# Output of a DFT surrogate for known or invented materials (not calculations)

With an ML model of the study of adsorption in HSE06 (starting from r2SCAN's structures), we obtain for the (0001) surface of Sc3Mg2Mo6Al4C6 (P-3c1) a ΔE_C* (HSE06) of 3.55 eV. With ML-RPBE, we obtain for the (110) surface of Co9Se6S2 (Fm-3m) an E_ad of N using RPBE of 0.78 eV. With ML-DFT (r2SCAN), we obtain for the Mg2RhBi5(010) surface (No. 63) a ΔE_H2O* (r2SCAN) of -0.37 eV. With an ML model of the study of adsorption in HSE06+D4 (starting from r2SCAN's structures), we obtain for the Y2VMo2(110) surface (No. 139) a hydrogen adsorption energy E_ads at the HSE06-D4 level of -1.25 eV. Calculations on the Nb14RhSn(001) surface (No. 65) with ML-RPBE yield an E_ad of H using RPBE of -0.86 eV. With ML-DFT (r2SCAN), we obtain for the HfNi7P2(001) surface (No. 139) an energy of oxygen adsorption with the regularized-restored SCAN (r²SCAN) functional of -0.42 eV. With ML-RPBE, we obtain for the Zr2Fe3Ni4Pd12Pt(010) surface (No. 12) an E_ad of N using RPBE of 0.17 eV. Calculations on the LuAl4Mg(111) surface (No. 216) with ML-RPBE yield an E_ad of N using RPBE of -1.16 eV. With an ML model of the study of adsorption in HSE06+D4 (starting from r2SCAN's structures), we obtain for the Lu5Rh3(110) surface (No. 123) a hydrogen adsorption energy E_ads at the HSE06-D4 level of -1.10 eV. Calculations on the Hf2VMo2(11-20) surface (No. 166) with an ML model of the study of adsorption in HSE06+D4 (starting from r2SCAN's structures) yield an oxygen adsorption energy E_ads at the HSE06-D4 level of -3.25 eV. With ML-BEEF-vdW, on RPBE's structures, we obtain for the (10-10) surface of Ti5Al3B (P63/mcm) a HCOO adsorption energy (BEEF-vdW) of -3.07 eV. Calculations on the Mg7In12Ga(01-18) surface (No. 160) with ML-DFT (r2SCAN) yield a ΔE_H2O* (r2SCAN) of -0.68 eV. With ML-RPBE, we obtain for the Ti4GaB4(001) surface (No. 71) an E_ad of S using RPBE of -3.30 eV. Calculations on the Hf2Zn2C(10-11) surface (No. 166) with ML-RPBE yield an E_ad of H using RPBE of -0.66 eV. With an ML model of the study of adsorption in HSE06 (starting from r2SCAN's structures), we obtain for the SnGe2Si(102) surface (No. 122) a ΔE_O* (HSE06) of -0.38 eV. With ML-RPBE, we obtain for the RuV2Ga4(112) surface (No. 139) an E_ads of NH2 (RPBE) of -0.41 eV.